A fitted model's guesses for known or invented materials (not simulated directly).

* monolayer WSi2N4 on NbS2: ML-r²SCAN+rVV10 unrelaxed work of separation W_sep 0.33 J m⁻²
* 1L-MoTe2/Pd(111) interface: ML-r²SCAN+rVV10 unrelaxed work of separation W_sep 1.59 J m⁻²
* 1L-PbI2/AuIn2(111) interface: ML-r²SCAN+rVV10 unrelaxed work of separation W_sep 0.25 J m⁻²
* 1L-ZrSe2/Os(0001) interface: ML-r²SCAN+rVV10 unrelaxed work of separation W_sep 1.47 J m⁻²
* 1L-Sb2Te3/IrTe2 interface: ML-r²SCAN+rVV10 unrelaxed work of separation W_sep 0.34 J m⁻²
* 1L-SnSe2/CuZn(110) interface: ML-r²SCAN+rVV10 unrelaxed work of separation W_sep 3.77 J m⁻²
* 1L-MoS2/WSi2(110) interface: ML-r²SCAN+rVV10 unrelaxed work of separation W_sep 0.95 J m⁻²
* 1L-MoSi2N4/AuIn2(111) interface: ML-r²SCAN+rVV10 unrelaxed work of separation W_sep 0.29 J m⁻²
* 1L-SnO/Co(10-10) interface: ML-r²SCAN+rVV10 unrelaxed work of separation W_sep 1.62 J m⁻²
* 1L-TiS3/Co(0001) interface: ML-r²SCAN+rVV10 unrelaxed work of separation W_sep 2.47 J m⁻²
* 1L-BiOBr/Cu3Au(111) interface: ML-r²SCAN+rVV10 unrelaxed work of separation W_sep 0.41 J m⁻²
* 1L-MoSe2/Tl(0001) interface: ML-r²SCAN+rVV10 unrelaxed work of separation W_sep 0.48 J m⁻²
* 1L-WSe2/Ti2CCl2 interface: ML-r²SCAN+rVV10 unrelaxed work of separation W_sep 0.29 J m⁻²
* monolayer PdSe2 on Sn(101): ML-r²SCAN+rVV10 unrelaxed work of separation W_sep 0.57 J m⁻²
* 1L-PbI2/In(001) interface: ML-r²SCAN+rVV10 unrelaxed work of separation W_sep 0.24 J m⁻²
* 1L-ZrS2/Cu(110) interface: ML-r²SCAN+rVV10 unrelaxed work of separation W_sep 1.32 J m⁻²